Calculated results with some random noise added

formula  symmetry  case  functional  remark  result
Sc2O3  -  Sc-site B with an adjacent Sc vacancy with charge -3, bixbyite  approximate HSE06  -  diffusion barrier (in all three dimensions) 2.68 eV
AlAs  F-43m  interstitially diffusing Sn in charge state +2, zinc-blende  approximate r2SCAN  -  activation energy for migration (in all three dimensions) 1.05 eV
4H-SiC  -  Na atom at an interstitial site carrying total charge +1  approximate r2SCAN  -  migration barrier (within the (0 0 1) plane) 2.39 eV
GeO2  P42/mnm  Hf_i in charge state +2, rutile  approximate HSE06  At the lowest form or the saddle a carrier is only weakly bound, and spreads over much of the supercell  long-range migration barrier (within the (0 0 1) plane) 3.61 eV
Si3N4  -  interstitial C in charge state -2, β-phase  approximate r2SCAN  -  energy barrier for diffusion (excluding formation) (along [0 0 1]) 1.24 eV
HfO2  P21/c  Sn interstitial carrying total charge 0, monoclinic  approximate r2SCAN  -  rate-limiting migration barrier (along [1 0 1]) 2.55 eV
ZrO2  P21/c  migration of interstitial copper, monoclinic, charge +1  approximate r2SCAN  -  energy barrier for diffusion (excluding formation) (within the (1 0 0) plane) 1.89 eV
InGaAs2  P-4m2  vacancy-mediated S_As (V_As partner), q = +2, ordered zinc-blende  approximate r2SCAN  The search reached its limit of time before it had tried every likely hop, so a lower path is likelier than usual; The guest and the vacancy have formal charges of one sign, so they may repel, and be kept together only by the definition  rate-limiting migration barrier (along [0 1 0]) 2.45 eV
GaP  -  Ge interstitial carrying total charge +2, zinc-blende  approximate HSE06  -  activation energy for migration (in all three dimensions) 0.89 eV
In2O3  Ia-3  boron hopping via vacancies, bixbyite, on In's site, paired with a vacancy of In, charge -3  approximate r2SCAN  -  kinetic barrier to long-range diffusion (in all three dimensions) 2.49 eV
Y2O3  -  vacancy-mediated Fe_Y (V_Y partner) carrying total charge -3, bixbyite, unpaired electrons: 5  approximate HSE06  -  migration energy (in all three dimensions) 2.35 eV
HfSiO4  -  +1 state of Cl interstitial, zircon-type  approximate HSE06  The lowest form's or the saddle's largest moves, in the smaller cell and then in HSE06, add up to over 0.8 Å, so HSE06's value is less sure  activation energy for migration (along [0 0 1]) 0.11 eV
orthorhombic Si2N2O  -  Mg_int [+2]  approximate r2SCAN  -  kinetic barrier to long-range diffusion (along [0 0 1]) 0.81 eV
WSe2  P63/mmc  migration of interstitial Sb, bulk 2H, charge 0, unpaired electrons: 1  approximate r2SCAN  r2SCAN's barrier changed by -0.13 eV from the smaller supercell to the larger, so it may not be converged in the cell's size  migration energy (within the (0 0 1) plane) 0.29 eV
InGaZnO4  P2/m  migration of interstitial S, ordered crystalline, charge 0  approximate r2SCAN  -  migration energy (along [0 1 0]) 0.58 eV
C  Fd-3m  Cr_int carrying total charge 0, diamond-cubic  approximate r2SCAN  At the highest saddle the closed shell isn't the lowest electronic state  diffusion barrier (in all three dimensions) 3.58 eV
wurtzite BeO  -  Ni interstitial, q = 0  approximate r2SCAN  -  rate-limiting migration barrier (within the (0 0 1) plane) 0.53 eV